Predictions of a model fitted to DFT

Calculations on Ba3Ca6V2Bi5 in C2/m with ML-r²SCAN yield an elastic constant (C44) of 21.7 GPa.

With ML-r²SCAN, we obtain for PdGe2F8 in F-43m an elastic constant (C44) of 6.1 GPa.

With ML-r2SCAN+rVV10, we obtain for CoMnS2 in I4/mcm an elastic constant (C44) of 16.5 GPa.

With ML-r2SCAN+rVV10, we obtain for C23H18Ag2N12 in P1 an elastic constant (C44) of 3.1 GPa.

With ML-r²SCAN, we obtain for Ti7V2Ni3Sn2Pd6 in P4/mmm an elastic constant (C44) of 69.3 GPa.

Calculations on LiAl(CN2)2 in Pbcn with ML-r²SCAN yield an elastic constant (C44) of 36.3 GPa.

With ML-r²SCAN, we obtain for Ba2Cu(AsO4)2 in P-1 an elastic constant (C44) of 23.7 GPa.

With ML-r²SCAN, we obtain for BaCr6Ge6 in Amm2 an elastic constant (C44) of 58.7 GPa.